Surrogate-model predictions

Crystal & Theory & Remark & Work of separation [J/m²] \\
\hline
film of Li2Se(110) on KLuS2(10-14) & ML-r2SCAN+rVV10 & - & 0.65 \\
film of CaF2(111) on NaF(100) & ML-r2SCAN+rVV10 & - & 0.44 \\
film of TiAl3(001) on Lu(10-10) & ML-r2SCAN+rVV10 & - & 3.14 \\
film of K2Pt(110) on TaRuSb(110) & ML-r2SCAN+rVV10 & - & 1.68 \\
F-43m ZnS(111)B on P21/m PbTi3O7(001) & ML-r2SCAN+rVV10 & - & 1.03 \\
Pnma MoGe2(101) on P6/mmm BaAg5(11-21) & ML-r2SCAN+rVV10 & - & 2.01 \\
film of Ca3AsN(110) on CrGeTe3(0001) & ML-r2SCAN+rVV10 & - & 0.52 \\
Ce(001) bonded to O-terminated PdCoO2(0001) & ML-r2SCAN+rVV10 & this method has passed no lab check, and failed one on pairs that react & 5.43 \\
P63/mmc Ti2InN(0001) on Im-3m Na(110) & ML-r2SCAN+rVV10 & - & 1.65 \\
film of AlTi4N3(0001) on c-BN(111)B & ML-r2SCAN+rVV10 & this method failed a lab check: work of separation & 3.82 \\
P63/mmc Ru(10-10) on Pm-3m MgAu(100) & ML-r2SCAN+rVV10 & - & 3.31 \\
film of OsAs2(101) on CsAu(100) & ML-r2SCAN+rVV10 & - & 1.08 \\
Pm-3m MgAg(111) on R-3m Bi2Se3(0001) & ML-r2SCAN+rVV10 & this method failed a lab check: work of separation & 1.27 \\
film of GaSe(0001) (P63/mmc) on Ag2ZnSiS4(010) & ML-r2SCAN+rVV10 & - & 0.29 \\
film of LuRh2(111) on K(110) & ML-r2SCAN+rVV10 & - & 1.31 \\
film of HfRu(110) on Sc2Se3(001) & ML-r2SCAN+rVV10 & this method failed a lab check: work of separation & 1.73 \\
Al(001) on CaWO4(001) (scheelite structure) & ML-r2SCAN+rVV10 & this method failed a lab check: a work of adhesion's change between two substrates & 0.55 \\
film of YB2(10-11) on PdCoO2(0001) & ML-r2SCAN+rVV10 & - & 4.56 \\
film of PrOI(001) on NdS2(010) & ML-r2SCAN+rVV10 & - & 0.28 \\
film of Mo2GaC(10-10) on ZrB12(110) & ML-r2SCAN+rVV10 & - & 2.49 \\
film of ThRh3(111) on As(0001) & ML-r2SCAN+rVV10 & - & 2.36 \\
P63/mmc Zn(0001) on Fd-3m ScNi2(111) & ML-r2SCAN+rVV10 & - & 3.02 \\
film of ZrRh3(111) on LiF(100) & ML-r2SCAN+rVV10 & this method failed a lab check: work of separation & 0.68 \\
film of ZrMo2(111) on NiSi2(110) & ML-r2SCAN+rVV10 & - & 4.16 \\
film of WC(10-11) on ZnSiO3(100) & ML-r2SCAN+rVV10 & this method failed a lab check: work of separation & 2.13 \\
P63/mmc Ho(0001) on I4/mcm CoSn2(110) & ML-r2SCAN+rVV10 & - & 2.99 \\
P-4m2 InGaP2(100) [zincblende (110)] on F-43m BP(110) & ML-r2SCAN+rVV10 & - & 1.77 \\
film of SrCl2(111) on In4Te3(010) & ML-r2SCAN+rVV10 & - & 0.18 \\
film of CuInO2(11-20) on cubic CdS(100) & ML-r2SCAN+rVV10 & - & 0.91 \\
P-421c Pd4S(001) on Fd-3m MgCu2(100) & ML-r2SCAN+rVV10 & - & 3.94 \\
film of ZrRh3(100) on La2O2S(01-11) & ML-r2SCAN+rVV10 & this method failed a lab check: work of separation & 1.73 \\
film of Nb3Te(110) on Rh2P(110) & ML-r2SCAN+rVV10 & - & 4.45 \\